# Predictions of a model fitted to DFT for real and hypothetical materials

ML-r2SCAN gives Sr2ZnScO5 in Cmc2_1 an intraband plasma frequency of 1.19 eV. ML-r2SCAN gives TiFeIrPt in Pmmm an intraband plasma frequency of 4.54 eV. ML-r2SCAN predicts that Sr4AlZn7Sn4Au18 in Cmmm has an intraband plasma frequency of 4.40 eV. ML-r2SCAN+rVV10 gives CuTe2Se3 in I4/mmm an intraband plasma frequency of 6.33 eV. ML-r2SCAN predicts that Pd8As2Sb in P-3m1 has an intraband plasma frequency of 4.32 eV. ML-r2SCAN predicts that Y3HfZn4Cu6Rh2 in P-3m1 has an intraband plasma frequency of 3.74 eV. ML-r2SCAN gives Th2Co2Ni23 in R-3m an intraband plasma frequency of 2.91 eV. ML-r2SCAN+rVV10 predicts that LaGa2Ge in P4/mmm has an intraband plasma frequency of 6.69 eV. ML-r2SCAN predicts that YLa3Co in P2_1/m has an intraband plasma frequency of 2.02 eV. ML-r2SCAN predicts that Ba8PtAu4 in R32 has an intraband plasma frequency of 1.64 eV. ML-r2SCAN gives CaRhAl4 in Cmcm an intraband plasma frequency of 4.89 eV. ML-r2SCAN predicts that YFe in P-6m2 has an intraband plasma frequency of 2.31 eV. ML-r2SCAN gives Ni4PdAl3 in R3 an intraband plasma frequency of 3.62 eV. ML-r2SCAN gives NaCa4Sn3Pd in P2_1/m an intraband plasma frequency of 2.14 eV. ML-r2SCAN gives Nb2CrRu in P4/mmm an intraband plasma frequency of 4.67 eV. ML-r2SCAN gives FeSiI in Amm2 an intraband plasma frequency of 1.48 eV.